Properties predicted by machine learning for possibly hypothetical materials (not first-principles results):

formula, theory, Gibbs free energy of grain boundary segregation [eV]
Pd with Ta in solid solution (850 K), ML-DFT (r2SCAN), -0.03
Ni with Sr in solid solution (800 K), ML-DFT (r2SCAN), -2.17
Pd with Na in solid solution (550 K), ML-DFT (r2SCAN), -0.25
Mn solute in hcp Co at 550 K, ML-DFT (r2SCAN), -0.22
Al with Mn in solid solution (550 K), ML-DFT (r2SCAN), -0.10
Rh with I in solid solution (800 K), ML-DFT (r2SCAN), -1.29
Ag with Na in solid solution (600 K), ML-DFT (r2SCAN), -0.25
Tl in Ag at 450 K, ML-DFT (r2SCAN), -0.27
Ta with Zr in solid solution (650 K), ML-DFT (r2SCAN), -0.53
Ir in Ti at 800 K, ML-DFT (r2SCAN), -0.53
Ni with Cd in solid solution (450 K), ML-DFT (r2SCAN), -0.74
Pt with W in solid solution (700 K), ML-DFT (r2SCAN), -0.03
Al with La in solid solution (550 K), ML-DFT (r2SCAN), -1.81
Pd in Al at 750 K, ML-DFT (r2SCAN), -0.37
Ag with Ga in solid solution (700 K), ML-DFT (r2SCAN), -0.19
P solute in hcp Co at 500 K, ML-DFT (r2SCAN), -0.82